Rough figures, taken from calculations and perturbed at random.

Within the approximate HSE06 approximation, the metastable (0/+) donor level below the conduction band for the hydrogen-fluorine pair (H_i–F_O) in theta-Al2O3 (C2/m, no. 12) takes the value 4.06 eV.
With approximate HSE06, the metastable (3-/2-) triple acceptor level below the conduction band for the fluorine-strontium pair (F_i–Sr_Zr) in monoclinic ZrO2 (remark: Sr_Zr–F_i can rearrange into a lower defect) is 3.51 eV.
Within the approximate HSE06 approximation, the metastable (2-/-) double acceptor level below the conduction band for the germanium-calcium pair (GeY–CaY) in cubic Y2O3 takes the value about 2.07 eV.
For the metastable (3+/4+) transition level below the conduction band for the silicon-carbon pair (SiAl–CO) in α-Al2O3 (R-3c, no. 167), the approximate HSE06 value is about 6.72 eV.
